Estimates, from a fitted model

# ML-estimated band gap [electron volts]; ML-estimated formation energy [eV/atom]; ML-estimated room-temperature thermal conductivity [W/(cm K)]; ML-estimated Vickers hardness H_V [gigapascals]; ML-estimated temperature of fusion [kelvins]
In8.2Sb17.8S38 is 1.68 -0.41 0.0100 1.14 909
InAsS3 is 1.98 -0.43 0.0111 1.18 877
Sb2S1.95Se1.05 is 1.35 -0.28 0.0111 0.77 838
magnesium germanium arsenide (MgGeAs2) is 1.49 -0.34 0.084 5.5 1056
Zn0.9Sr0.1O is 3.19 -1.9 0.065 5.0 1863
KCeO4 is 2.79 -2.4 0.0319 3.20 1274
Sm4Ho6Ni6O21 is 2.95 -3.0 0.0253 7.8 2096
NiBr0.04Cl1.96 is 3.44 -1.0 0.0371 1.46 972
RbCuSe4 is 1.27 -0.47 0.0081 1.22 750
Ba2CaP2S8 is 3.55 -1.5 0.0099 2.26 1299
Ni0.8Zn0.2O is 3.74 -1.4 0.111 6.3 1998
Ti2SnTeRu2S8 is 0.42 -0.9 0.0161 2.96 1265
In0.81Ga0.19As is 0.52 -0.30 0.081 4.20 1180
FeP0.92As0.08O4 is 2.54 -2.1 0.055 7.8 1268
Fe1.5Ga0.5O3 is 2.22 -1.8 0.083 9.8 1691
P0.97N0.03C is 1.92 0.18 0.357 14.4 1171
K2ZnGe3Se8 is 2.31 -0.71 0.0081 1.84 868
K3Sm(SbS4)2 is 2.08 -1.1 0.0086 1.17 975
Ge2.7Si0.3Bi3O10.5 is 3.80 -1.7 0.0161 5.8 1270
Rb3KAu6S5 (P-62c) is 2.55 -0.66 0.0060 0.93 928
K2SnI6 is 1.52 -1.0 0.00480 0.58 668
K2Pd2.94Co0.06Se4 is 1.21 -0.71 0.0134 1.35 983
BaBrO is 3.63 -2.5 0.0131 1.53 1232
Al0.5B0.5N is 6.08 -1.4 0.467 26.0 1915
Sr3Bi0.9Fe0.1P3O12 is 3.37 -2.8 0.0174 4.54 1484
BaSr2RuO5 is 0.87 -2.5 0.0173 6.9 1911
Ba2Sb2S3O2 is 2.40 -1.7 0.0113 1.84 1186
Ce0.9Pr0.1N (Fm-3m) is 0.99 -1.7 0.055 14.7 2424
Al1.09Ga0.91O3 is 6.37 -2.9 0.117 18.6 2001
Sr4InAgSe6 is 2.21 -1.6 0.0065 2.24 1459
Ba4Ga5CuSe11.97S0.03 is 1.80 -1.4 0.0069 2.54 1279
Rb2HfAg2Se4 is 2.28 -1.1 0.00423 1.55 1213